Estimates for ideal, clean interfaces

estimated r²SCAN+rVV10 gives R-3m Sr2NBr(0001) on C2/c PrNbO4(22-1) a W_sep of 0.61 J m-2.
estimated r²SCAN+rVV10 predicts that TiAl(101) (P4/mmm) grown on Mg2GeO4(111) (Fd-3m) (remark: this method failed a lab check: work of separation) has a W_sep of 3.2 J m-2.